Compound, Symmetry, Case, Method, Ionization energy [eV]
Mg(OH)2·H2O, Cc, (010) facet, ML-r²SCAN, 6.0